Values estimated by a neural network for possibly hypothetical materials (not first-principles results).

Sr₃La₂Sn₅Ru₆ in Cmce, orthorhombic | ML-r²SCAN | plasma frequency: 1.83 eV